Estimates for ideal, clean interfaces

We ran estimated r2SCAN+rVV10 on rhombohedral PdCoO2(01-15) with a tetragonal PaAs2(001) overlayer and found that its separation work is 2.7 J/m^2.
We ran estimated r2SCAN+rVV10 on cubic Laves phase NdMg2(110) with a cubic Yb(110) overlayer and found that its separation work is 1.5 J/m^2.